Machine-learning estimates, not calculations

Calculations on Sc on Hf's site next to interstitial Cu in HfO2 (Pca21) with ML-hybrid DFT (HSE06) (remark: shallow levels aren't counted) yield a charge-state transition level (4-/2-) referenced to the VBM of 6.02 eV.
Calculations on Y on the Zr site complexed with interstitial O (Y_Zr–Oᵢ) in monoclinic zirconia (No. 14) with estimated hybrid DFT (HSE06) (remark: shallow levels aren't counted) yield a charge-state transition level (3-/-) referenced to the VBM of 2.65 eV.
Calculations on W diffusing interstitially in 3C-silicon carbide (No. 216) (q = +2) with estimated DFT (r2SCAN) yield a migration barrier of 1.92 eV.
With ML-hybrid DFT (HSE06), we obtain for Li on the Al site complexed with Ti on the Al site (LiAl–TiAl) in alpha-alumina (No. 167) a complex binding energy for (Li_Al–Ti_Al)³⁻ formed from Li_Al²⁻ + Ti_Al⁻ (positive means attraction) of -0.91 eV.